Properties predicted by machine learning for known or invented materials.

When a-Ti3Co2 is calculated with ML-r2SCAN (remark: a learned potential made the glass), the density is 6.17 g/cm^3.